According to ML-r²SCAN+rVV10 with HSE06 band edges, a NaMgAs(001)/BaHfN2(001) junction has an Ev(NaMgAs) - Ev(BaHfN2) of 0.0 eV.
At the ML-r²SCAN+rVV10 with HSE06 band edges level, a BaF2(111)/Cu2O(110) junction, lattice match 2 shows an Ev(BaF2) - Ev(Cu2O) of -4.7 eV.
At the ML-r²SCAN+rVV10 with HSE06 band edges level, a FeP2(101)/Cu2ZnSnS4(100) junction shows an Ev(FeP2) - Ev(Cu2ZnSnS4) of -0.1 eV.
According to ML-r²SCAN+rVV10 with HSE06 band edges, a TlBiS2(10-11)/CdTe(110) junction has an Ev(TlBiS2) - Ev(CdTe) of 0.2 eV.
According to ML-r²SCAN+rVV10 with HSE06 band edges, P42/mnm MgF2(101) on R-3m La2GeI2(0001) has an Ev(MgF2) - Ev(La2GeI2) of -5.3 eV.
According to ML-r²SCAN+rVV10 with HSE06 band edges, I41/amd ScPO4(100) on P63mc AlN(10-10) has an Ev(ScPO4) - Ev(AlN) of -2.2 eV.
According to ML-r²SCAN+rVV10 with HSE06 band edges, a PbS(100)/BaSrTi2O6(100) [perovskite (110)] junction has an Ev(PbS) - Ev(BaSrTi2O6) of 2.6 eV.
According to ML-r²SCAN+rVV10 with HSE06 band edges, a TlInSe2(110)/ThOSe(001) junction has an Ev(TlInSe2) - Ev(ThOSe) of 1.3 eV.
At the ML-r²SCAN+rVV10 with HSE06 band edges level, a Sr2Ge(001)/Zn2V2O7(021) junction shows an Ev(Sr2Ge) - Ev(Zn2V2O7) of 3.1 eV.
At the ML-r²SCAN+rVV10 with HSE06 band edges level, Fm-3m RbI(100) on Fm-3m CaSe(100) shows an Ev(RbI) - Ev(CaSe) of -1.3 eV.
According to ML-r²SCAN+rVV10 with HSE06 band edges, a t-ZrO2(100)/LaCuOS(001) junction has an Ev(ZrO2) - Ev(LaCuOS) of -2.9 eV.
At the ML-r²SCAN+rVV10 with HSE06 band edges level, a ScNiSb(110)/Cu2SiSe3(010) junction, lattice match 2 shows an Ev(ScNiSb) - Ev(Cu2SiSe3) of 0.7 eV.
According to ML-r²SCAN+rVV10 with HSE06 band edges, a NaCl(100)/NaBiO3(0001) junction has an Ev(NaCl) - Ev(NaBiO3) of 0.2 eV.
At the ML-r²SCAN+rVV10 with HSE06 band edges level, a PbTi3O7(100)/Ca2SnO4(101) junction shows an Ev(PbTi3O7) - Ev(Ca2SnO4) of 0.8 eV.
At the ML-r²SCAN+rVV10 with HSE06 band edges level, a Cu2CdSiSe4(110)/MgTiO3(10-14) junction shows an Ev(Cu2CdSiSe4) - Ev(MgTiO3) of 3.2 eV.
At the ML-r²SCAN+rVV10 with HSE06 band edges level, a ferroelectric orthorhombic HfO2(100)/Lu2O3(100) junction shows an Ev(HfO2) - Ev(Lu2O3) of -0.9 eV.
According to ML-r²SCAN+rVV10 with HSE06 band edges, a Xe(100)/Si2N2O(110) junction has an Ev(Xe) - Ev(Si2N2O) of -0.6 eV.
According to ML-r²SCAN+rVV10 with HSE06 band edges, a Ca2Sn(001)/SiO2(001) [P41212] junction has an Ev(Ca2Sn) - Ev(SiO2) of 5.7 eV.
At the ML-r²SCAN+rVV10 with HSE06 band edges level, a Cu2SiS3(010)/PbSe(110) junction shows an Ev(Cu2SiS3) - Ev(PbSe) of -0.3 eV.
According to ML-r²SCAN+rVV10 with HSE06 band edges, a NdRhO3(100)/TiS3(001) junction (remark: 4f levels left out) has an Ev(NdRhO3) - Ev(TiS3) of -0.2 eV.
At the ML-r²SCAN+rVV10 with HSE06 band edges level, a HfSiO4(100)/Ga3PO7(11-20) junction shows an Ev(HfSiO4) - Ev(Ga3PO7) of -0.2 eV.
At the ML-r²SCAN+rVV10 with HSE06 band edges level, C2/m As2Te3(001) on Pnnm OsP2(101) shows an Ev(As2Te3) - Ev(OsP2) of 0.1 eV.
At the ML-r²SCAN+rVV10 with HSE06 band edges level, a TiPtSn(110)/LiAlGe(110) junction shows an Ev(TiPtSn) - Ev(LiAlGe) of -0.3 eV.
According to ML-r²SCAN+rVV10 with HSE06 band edges, a ZrCl2(0001)/ferroelectric orthorhombic HfO2(110) junction has an Ev(ZrCl2) - Ev(HfO2) of 2.4 eV.
According to ML-r²SCAN+rVV10 with HSE06 band edges, a Sr2NI(10-11)/hexagonal ZnS(10-10) junction has an Ev(Sr2NI) - Ev(ZnS) of 1.5 eV.
According to ML-r²SCAN+rVV10 with HSE06 band edges, a NaHF2(01-12)/Si3Ge(112) [diamond structure (110)] junction has an Ev(NaHF2) - Ev(Si3Ge) of -6.4 eV.
According to ML-r²SCAN+rVV10 with HSE06 band edges, Fm-3m BaTe(100) on Cmc21 Bi2SiO5(110) has an Ev(BaTe) - Ev(Bi2SiO5) of 2.1 eV.
According to ML-r²SCAN+rVV10 with HSE06 band edges, R3m MoS2(0001) on I4/mmm SnF4(001) has an Ev(MoS2) - Ev(SnF4) of 5.4 eV.
At the ML-r²SCAN+rVV10 with HSE06 band edges level, a Cu2GeSe3(010)/GaAs(100) junction, lattice match 2 shows an Ev(Cu2GeSe3) - Ev(GaAs) of 0.1 eV.
According to ML-r²SCAN+rVV10 with HSE06 band edges, I41/amd TiO2(112) on P21/m Zn3Mo2O9(001) has an Ev(TiO2) - Ev(Zn3Mo2O9) of -0.4 eV.
According to ML-r²SCAN+rVV10 with HSE06 band edges, a cubic BN(110)/AgCl(110) junction has an Ev(BN) - Ev(AgCl) of -0.9 eV.
According to ML-r²SCAN+rVV10 with HSE06 band edges, a Zn2SnO4(010) [spinel (110)]/SrTiO3(110) junction has an Ev(Zn2SnO4) - Ev(SrTiO3) of -0.1 eV.